Crystal, Symmetry, Theory, m_e* [m0]
CsCaVO4, P2/m, ML-r²SCAN, 5.1
C17H14FISe2P, P-1, ML-r²SCAN+rVV10, 4.0
Li4OBr2, I4/mmm, ML-r²SCAN, 0.43
Zr2Ti3NiGe3O14, P21/c, ML-r²SCAN+U, 7.2
Ca3Ga2SiGe2O12, P-1, ML-r²SCAN, 0.43
La6RhCl11, C2/c, ML-r²SCAN+rVV10, 6.2
KNaSrHgSbAs, Pmc21, ML-r²SCAN+rVV10, 0.129
Rb4KTl3Cl8, R-3m, ML-r²SCAN+rVV10, 0.62